Estimated by a model fitted to DFT

ML-estimated r2SCAN+rVV10 gives a Cu3Au(110)/Ni2In3(10-10) junction an interfacial work of separation of 2.89 J/m2.

ML-estimated r2SCAN+rVV10 gives OsO2(110) (rutile structure) with a Pt3Sn(111) overlayer (remark: this method has passed no lab check, and failed one on pairs that react) an interfacial work of separation of 2.11 J/m2.

ML-estimated r2SCAN+rVV10 predicts that a Tm(0001)/Ta2GaC(0001) junction has an interfacial work of separation of 3.77 J/m2.

ML-estimated r2SCAN+rVV10 predicts that a V(110)/MoB2(10-14) junction has an interfacial work of separation of 5.17 J/m2.

ML-estimated r2SCAN+rVV10 gives a Ni3Se2(11-20)/MgAl2O4(110) junction (remark: this method failed a lab check: work of separation) an interfacial work of separation of 1.38 J/m2.

ML-estimated r2SCAN+rVV10 predicts that a tetragonal YSi2(103)/MgAu(110) junction has an interfacial work of separation of 1.6 J/m2.

ML-estimated r2SCAN+rVV10 predicts that a HoHg(111)/SrCl2(111) junction (remark: this method failed a lab check: work of separation) has an interfacial work of separation of 0.74 J/m2.

ML-estimated r2SCAN+rVV10 predicts that an Ir(111)/KLaS2(10-14) junction (remark: this method failed a lab check: work of separation) has an interfacial work of separation of 1.45 J/m2.